Machine-learning estimates, not calculations

[ML-estimated r2SCAN+rVV10] fcc Ac (111) on top of cubic ScPd₃ (110): interface separation energy = 3.44 J m-2
[ML-estimated r2SCAN+rVV10] bcc Ta (100) on top of L10 MnPt (110): interface separation energy = 4.16 J m-2
[ML-estimated r2SCAN+rVV10] P6/mmm YB2(11-20) on Fm-3m GeTe(100) (remark: this method failed a lab check: work of separation): interface separation energy = 2.12 J m-2
[ML-estimated r2SCAN+rVV10] NiAl (110) bonded to δ-MoN-type MoN (101̄0) (remark: this method has passed no lab check, and failed one on pairs that react): work of interfacial separation per unit area = 2.24 J m-2
[ML-estimated r2SCAN+rVV10] I4/mcm Co2B(101) on Pmmn TaNi3(001): interface separation energy = 4.55 J m-2
[ML-estimated r2SCAN+rVV10] hexagonal La (0001) on top of cubic Li₃Sb (100) (remark: this method failed a lab check: work of separation): interface separation energy = 1.17 J m-2
[ML-estimated r2SCAN+rVV10] tetragonal Zr₅Te₄ (110) on top of rhombohedral RbDyO₂ (0001) (remark: this method failed a lab check: work of separation): interface separation energy = 0.23 J m-2
[ML-estimated r2SCAN+rVV10] Sr (001) bonded to tungsten carbide-type MoC (101̄0) (remark: this method has passed no lab check, and failed one on pairs that react): work of interfacial separation per unit area = 2.24 J m-2